{"compound": "Mo(110) bonded to orthorhombic perovskite-type LaScO₃(010)", "method": "ML-r²SCAN+rVV10 with HSE06 band edges", "electron injection barrier [eV]": 2.3}